None of the values below was calculated or measured; each is a machine-learned estimate of what the named method would yield. Some random noise has been added.

The predicted interface segregation energy (referenced to the dopant inside the semiconductor, negative if the best interface site attracts it) for selenium on the Si sublattice at the junction of La and SiGe (001) (remark: an idealized interface), using surrogate r2SCAN, is -4.3 eV.
For the Ga_Si substitutional defect at an interface site in the TiOs/Si (111) stack (remark: an idealized interface), the best-site segregation energy (interface minus semiconductor interior) at the surrogate r2SCAN level of theory is -1.0 eV.
Q: What is the surrogate r2SCAN solute segregation energy (energy with the dopant at its preferred interface site less that with it in the semiconductor) for substitutional bismuth sitting between the NiGa film and the SiGe (001) surface (remark: an idealized interface)? A: -1.3 eV.
According to surrogate r²SCAN+rVV10, the relaxed separation energy per unit area for Pt (111)/ReO3 (110) with nitrogen impurities at 1.0e15 cm⁻² between film and substrate (remark: this method has passed no lab check, and failed one on pairs that react) equals about 0.4 J/m².
Density functional theory with surrogate r2SCAN puts the relaxed work of separation (cost per unit area of detaching the film, with the impurity on the more favourable face) for a film of Au (001) on Al-terminated Nb2AlC (0001) with chlorine at a dose of 5.0e14 cm^-2 at the interface (remark: not checked against measurements) at about 0.8 J/m².
For Hf on Ga's site next to P on As's site in zinc-blende GaAs (F-43m), the pair binding energy (positive means attraction) for neutral pair from neutral constituents expected from surrogate HSE06 is about 0.64 eV.
